Wherever a method is named below, the value is a machine-learned estimate of what it would give, not a calculation or measurement. Some random noise has been added.

Method: surrogate DFT-HSE06; property: binding energy (positive if they attract) (between neutral defects); structure: a defect pair of a sulfur interstitial and a ruthenium interstitial in diamond cubic Si; value: about 0.6 eV.
Note that the surrogate DFT-HSE06 interstitial binding energy (relative to the existing neutral cluster and a distant neutral interstitial, positive if bound) for diamond-cubic Ge (Fd-3m) containing one S atom in an interstitial position attached to the vacancy-centred Zn4V cluster is 4.94 eV.
Based on surrogate DFT-HSE06, the binding energy (positive if they attract) (between neutral defects) for a hydrogen substitutional on germanium next to a selenium substitutional on germanium in zinc-blende SiGe (F-43m, cubic, long-range-ordered alloy) is estimated at about 2.50 eV.
In this work, the binding energy (energy cost of separating the pair) for neutral defects for the Ru-Ru pair (Ru_Ge–Ru_i) in zinc-blende SiGe (an ordered alloy) at the surrogate DFT-HSE06 level is 1.66 eV.
Based on surrogate DFT-HSE06, the binding energy of the complex (positive = bound) for neutral pair from neutral constituents for Clᵢ–Hᵢ in germanium (Ge) is estimated at 0.9 eV.
The short answer is that the surrogate DFT-HSE06 complex binding energy (neutral pair from neutral constituents, isolated defects minus complex) for copper in an interstitial position paired with substitutional silver on the silicon site in zinc blende Si0.5Ge0.5 (alloy in an ordered configuration) is 1.37 eV.
Density functional theory with surrogate DFT-HSE06 puts the binding energy E$_{b}$ for neutral defects (isolated defects minus complex) for the complex formed by In replacing Si and Pt in an interstitial position in zinc-blende SiGe (F$\bar{4}$3m, alloy in an ordered configuration) at about 1.0 eV.
Entry for the P2SV complex in diamond cubic Si (Fd-3m) (remark: all defects neutral): surrogate DFT-HSE06 total vacancy-dopant binding energy = about 6.29 eV.
We report the surrogate DFT-HSE06 interstitial-to-cluster binding energy for the complex formed when a single vanadium interstitial joins a vacancy whose nearest neighbours include two Al in diamond cubic Si (remark: all defects neutral) as about 2.5 eV.
Within the surrogate DFT-HSE06 approximation, the interstitial detachment energy (cost of moving the added interstitial far from the cluster, all species neutral) for the defect in elemental silicon made by adding the Ag interstitial to a dopant-vacancy complex of composition InV takes the value 3.50 eV.
In the case of B on Si's site next to interstitial Sc in zinc-blende SiGe (F-43m, an ordered alloy), the binding energy (positive if they attract) (between neutral defects) from surrogate DFT-HSE06 is about 1.4 eV.
The surrogate DFT-HSE06 prediction for the binding energy (positive if they attract) (between neutral defects) of Ca on Ge's site next to Zr on Si's site in zinc-blende SiGe (F-43m, an ordered alloy) is 2.50 eV.
For the capture energy (drop in energy on adding one neutral interstitial to the neutral cluster) for an extra Ag atom between lattice sites trapped by a cluster of three Bi substituted next to a vacancy in diamond-cubic Ge (#227), the surrogate DFT-HSE06 value is 1.7 eV.
When Li on Ge's site next to Zn on Ge's site in zinc-blende SiGe (F-43m, an ordered alloy) is treated with surrogate DFT-HSE06, the pair binding energy (energy released on pairing) for neutral defects is about 0.83 eV.
